We used a machine-learned model to estimate what the named method would give for every value below; these are not calculations or measurements. Some random noise has been added.

Turning to the Sr(111)/Al-terminated V₂AlC(0001) (211 MAX type) stack with chromium at an areal density of 13.1 nm^-2 between the layers (remark: not checked against measurements), the ML-r²SCAN work of separation after relaxation amounts to 1.69 J/m².
The work of adhesion (energy per area to part the interface into relaxed surfaces, leaving the impurity where the energy is lower) that ML-r²SCAN assigns to Cu(111)/TaN-terminated TaN(11-21) (ε-TaN structure) with 5.7e14 nitrogen atoms per square centimetre between film and substrate (remark: not checked against measurements) is 1.51 J/m².
ML-r²SCAN+rVV10 predicts the interfacial work of separation (both surfaces relaxed, impurity retained by the one that binds it more strongly) for Cu(111) on VB(101) (CrB type) with sulfur at a dose of 8.9e14 cm^-2 where the two meet (remark: this method has passed no lab check, and failed one on pairs that react) to be 1.32 J/m².
The entry for interstitial B neighboring a Br-on-N substitution in GaN records the ML-HSE06 binding energy of the complex (positive means attraction) for neutral pair from neutral constituents as about -0.24 eV.
Here the interfacial work of separation (both surfaces relaxed, impurity retained by the one that binds it more strongly) for an overlayer of Mg(0001) on B-terminated MgB₂(0001) (aluminium diboride type) with carbon at an areal density of 14.0 nm^-2 at the buried interface (remark: this method has passed no lab check, and failed one on pairs that react) is given by ML-r²SCAN+rVV10 as about 2.2 J/m².
We consider the hydrogen–fluorine complex (H_i–F_S) in 2H-MoS2, for which the ML-HSE06 association energy (neutral defects, positive if bound) is 0.8 eV.
